Machine-learning estimates, not calculations

Calculations on Sb atom at an interstitial site [+3] in ZrO2 (space group P21/c) (monoclinic) with estimated HSE06 yield a rate-limiting migration barrier of 2.42 eV.
Calculations on the Br interstitial with charge -1 in La2O3 (space group P-3m1) (hexagonal) with surrogate r2SCAN yield a long-range migration barrier of 0.92 eV.
With estimated r2SCAN, we obtain for Nb on the Ti site paired with a Ti vacancy in TiC (rock-salt) a migration barrier of 5.56 eV.
Calculations on migration of interstitial palladium in BAs (space group F-43m) (zinc-blende, charge +2) with ML-predicted HSE06 yield a migration enthalpy of 1.48 eV.
With ML-predicted r2SCAN, we obtain for Ta migration by the interstitial mechanism in TiO2 (space group I41/amd) (anatase, charge +5) a migration enthalpy of 2.33 eV.
With surrogate r2SCAN, we obtain for tin hopping via vacancies in ZnTe (space group F-43m) (zinc-blende, on Zn's site, paired with a vacancy of Zn, charge 0) a kinetic barrier to long-range diffusion of 1.56 eV.
Calculations on As_O–V_O pair [+1] in Ga2O3 (space group C2/m) (β-phase) with ML-estimated HSE06 yield a diffusion barrier of 2.77 eV.
With ML-estimated r2SCAN, we obtain for Br atom at an interstitial site [+1] in rhombohedral LiTaO3 a rate-limiting migration barrier of 1.34 eV.